Surrogate-model predictions

film of hexagonal TiB2 (0001) on tetragonal InGaSb2 (100) [zincblende (110)] by ML-predicted r2SCAN+rVV10 (remark: this method failed a lab check: work of separation) -> work per unit area to separate the interface into two free surfaces 2.8 J m⁻²
I4/mcm Ba3SiO5(001) on Fm-3m MgS(100) by ML-predicted r2SCAN+rVV10 -> work per unit area to separate the interface into two free surfaces 0.7 J m⁻²
Na (110) on a Mo-terminated Mo3Si (110) substrate by ML-predicted r2SCAN+rVV10 (remark: this method has passed no lab check, and failed one on pairs that react) -> reversible work per unit area to separate the interface into two free surfaces 1.4 J m⁻²
Sc (0001) on a RhSi (110) substrate by ML-predicted r2SCAN+rVV10 (remark: this method has passed no lab check, and failed one on pairs that react) -> reversible work per unit area to separate the interface into two free surfaces 3.7 J m⁻²